At the ML-r2SCAN+rVV10 level, Te₀.₅₉Ge₀.₄₁O₂ glass (remark: a learned potential made the glass) shows a ΔEf of -1.34 eV atom⁻¹.
At the ML-r2SCAN+rVV10 level, Te₀.₇₅Bi₀.₂₅O₁.₈₇₅ glass (remark: a learned potential made the glass) shows a ΔEf of -1.16 eV atom⁻¹.